Estimates for ideal, clean interfaces

ML-estimated r²SCAN+rVV10 run on PtGe2(110)/Y5Si3(0001) interface finished: work of separation = 2.76 J m⁻²
ML-estimated r²SCAN+rVV10 run on R-3m Ba3Nb2O8(0001) on 4H SiC(10-10) finished: work of separation = 1.29 J m⁻²
ML-estimated r²SCAN+rVV10 run on Pd(100)/Na(110) interface finished: work of separation = 1.89 J m⁻²
ML-estimated r²SCAN+rVV10 run on ScAs(100)/NaI(110) interface (remark: this method failed a lab check: work of separation) finished: work of separation = 0.35 J m⁻²
ML-estimated r²SCAN+rVV10 run on CrB4(001)/TlBiTe2(0001) interface (remark: this method failed a lab check: work of separation) finished: work of separation = 0.96 J m⁻²
ML-estimated r²SCAN+rVV10 run on TbHg(100)/Ta5Si3(211) interface finished: work of separation = 3.33 J m⁻²
ML-estimated r²SCAN+rVV10 run on NiSb(0001)/Zr5Ge3(0001) interface finished: work of separation = 3.02 J m⁻²
ML-estimated r²SCAN+rVV10 run on IrO2(100)/Ti5Si3(10-11) interface finished: work of separation = 5.51 J m⁻²
ML-estimated r²SCAN+rVV10 run on ZnGa2O4(100)/Rh2S3(100) interface finished: work of separation = 1.39 J m⁻²
ML-estimated r²SCAN+rVV10 run on Sb2Te3(0001)/YOF(0001) interface finished: work of separation = 0.24 J m⁻²
ML-estimated r²SCAN+rVV10 run on P6/mmm TiB2(0001) on Pbcn BiVO4(010) (remark: this method failed a lab check: work of separation) finished: work of separation = 3.83 J m⁻²
ML-estimated r²SCAN+rVV10 run on CrB(010)/Ni3P(110) interface finished: work of separation = 3.83 J m⁻²
ML-estimated r²SCAN+rVV10 run on Fe(100)/Ag2O3(010) interface (remark: this method failed a lab check: work of separation) finished: work of separation = 6 J m⁻²
ML-estimated r²SCAN+rVV10 run on NbSe2(0001)/rhombohedral GeTe(11-20) interface (remark: this method failed a lab check: work of separation) finished: work of separation = 0.43 J m⁻²
ML-estimated r²SCAN+rVV10 run on Ru(0001)/OsAs2(010) interface (remark: this method failed a lab check: work of separation) finished: work of separation = 3.22 J m⁻²
ML-estimated r²SCAN+rVV10 run on Pa-3 PtAs2(110) on P63mc AlN(11-20) finished: work of separation = 1.22 J m⁻²
ML-estimated r²SCAN+rVV10 run on Tm(10-11)/In(110) interface finished: work of separation = 2.39 J m⁻²
ML-estimated r²SCAN+rVV10 run on SrAg5(0001)/Sn(110) interface finished: work of separation = 1.66 J m⁻²
ML-estimated r²SCAN+rVV10 run on CuAu(101) coating on IrSi(011) (remark: this method has passed no lab check, and failed one on pairs that react) finished: work of separation = 2.57 J m⁻²
ML-estimated r²SCAN+rVV10 run on P63/mmc Ti2InN(10-10) on P-6m2 NbN(10-10) finished: work of separation = 2.2 J m⁻²
ML-estimated r²SCAN+rVV10 run on GdSb(100)/SnO2(100) interface (remark: this method failed a lab check: work of separation) finished: work of separation = 1.55 J m⁻²
ML-estimated r²SCAN+rVV10 run on AlB2-type YSi2(10-10)/NbP(103) interface finished: work of separation = 1.84 J m⁻²
ML-estimated r²SCAN+rVV10 run on Sc5Ge3(10-10)/AgLaOS(102) interface (remark: this method failed a lab check: work of separation) finished: work of separation = 2.5 J m⁻²
ML-estimated r²SCAN+rVV10 run on TiAl(101) coating on Cu2O(111) (remark: this method failed a lab check: a work of adhesion's change between two substrates) finished: work of separation = 3.06 J m⁻²